Machine-learning estimates for materials that may not exist (not calculations):

Task: estimate the ML-r2SCAN+rVV10 and r2SCAN result for triclinic C32H28N6NiO4 (No. 2).
Answer: total infrared intensity 10541 km/mol

Task: estimate the ML-r2SCAN+U and HSE06 result for orthorhombic GaMgAg2F7 (No. 74).
Answer: total infrared intensity 2399 km/mol

Q: What does ML-DFT-r2SCAN give for monoclinic Mo3RaO10 (No. 14)?
A: The total infrared intensity is 16264 km/mol.

Task: estimate the ML-DFT-r2SCAN result for tetragonal MgSiAs2 (No. 122).
Answer: total infrared intensity 1290 km/mol

Q: What does ML-r2SCAN+rVV10 and r2SCAN give for tetragonal CaTl3K3Br8 (No. 129)?
A: The total infrared intensity is 1566 km/mol.

Task: estimate the ML-r2SCAN+rVV10 and r2SCAN result for monoclinic ZrLu2CaSeS5 (No. 8).
Answer: total infrared intensity 5147 km/mol

Task: estimate the ML-DFT-r2SCAN result for monoclinic Sm2SiTe5 (No. 15).
Answer: total infrared intensity 2093 km/mol

Task: estimate the ML-DFT-r2SCAN result for orthorhombic Lu4GeO8 (No. 62).
Answer: total infrared intensity 9202 km/mol

Task: estimate the ML-PBEsol+U result for orthorhombic SnGa2Be2O7 (No. 36).
Answer: total infrared intensity 8652 km/mol

Task: estimate the ML-r2SCAN+U and HSE06 result for monoclinic CrZrO4 (No. 14).
Answer: total infrared intensity 11091 km/mol

Task: estimate the ML-r2SCAN+rVV10 and r2SCAN result for Ga2Te2Se (I41md).
Answer: total infrared intensity 730 km/mol

Task: estimate the ML-DFT-r2SCAN result for tetragonal Bi2BaO4 (No. 80).
Answer: total infrared intensity 5349 km/mol

Task: estimate the ML-DFT-r2SCAN result for orthorhombic ThSr2O4 (No. 55).
Answer: total infrared intensity 5017 km/mol

Task: estimate the ML-r2SCAN+U and HSE06 result for triclinic MnFe2Ra2F12 (No. 2).
Answer: total infrared intensity 4797 km/mol

Task: estimate the ML-r2SCAN+U and HSE06 result for hexagonal Ca3Mn4B8Mo6O32 (No. 188).
Answer: total infrared intensity 39317 km/mol

Q: What does ML-DFT-r2SCAN give for monoclinic TlSNO6 (No. 14)?
A: The total infrared intensity is 5533 km/mol.

Task: estimate the ML-r2SCAN+rVV10 and r2SCAN result for Ag2NbV2S6 (P-1).
Answer: total infrared intensity 3108 km/mol

Q: What does ML-DFT-r2SCAN give for tetragonal TlLuS2 (No. 139)?
A: The total infrared intensity is 2059 km/mol.

Task: estimate the ML-r2SCAN+U and HSE06 result for MgCoAl2O5 (P-1).
Answer: total infrared intensity 6166 km/mol

Task: estimate the ML-r2SCAN+rVV10 and r2SCAN result for trigonal Mg2SrP2 (No. 164).
Answer: total infrared intensity 2426 km/mol

Task: estimate the ML-DFT-r2SCAN result for orthorhombic Sc2MgBa2O6 (No. 36).
Answer: total infrared intensity 8980 km/mol

Q: What does ML-r2SCAN+U and HSE06 give for Rb2Ti3O8 (P4bm)?
A: The total infrared intensity is 11929 km/mol.

Q: What does ML-DFT-r2SCAN give for trigonal Mn7Sr18H7I42 (No. 165)?
A: The total infrared intensity is 7666 km/mol.

Q: What does ML-DFT-r2SCAN give for orthorhombic Rb2O2 (No. 71)?
A: The total infrared intensity is 562 km/mol.

Q: What does ML-DFT-r2SCAN give for monoclinic Sn2TeO5 (No. 15)?
A: The total infrared intensity is 7348 km/mol.

Q: What does ML-r2SCAN+rVV10 and r2SCAN give for tetragonal Tl7NaAtBr5Cl4 (No. 88)?
A: The total infrared intensity is 2219 km/mol.

Task: estimate the ML-r2SCAN+rVV10 and r2SCAN result for triclinic RbK7Se2Br4 (No. 2).
Answer: total infrared intensity 953 km/mol

Task: estimate the ML-r2SCAN+rVV10 and r2SCAN result for rhombohedral BiLiP2O6 (No. 148).
Answer: total infrared intensity 8613 km/mol

Task: estimate the ML-DFT-r2SCAN result for triclinic CuGa2LuCaTe3S3 (No. 2).
Answer: total infrared intensity 3214 km/mol

Task: estimate the ML-r2SCAN+rVV10 and r2SCAN result for trigonal In2BaSe2S2 (No. 147).
Answer: total infrared intensity 1768 km/mol

Q: What does ML-DFT-r2SCAN give for RbBe2(BS3)F2 (P-1)?
A: The total infrared intensity is 4231 km/mol.

Task: estimate the ML-DFT-r2SCAN result for monoclinic VSrF7 (No. 11).
Answer: total infrared intensity 3232 km/mol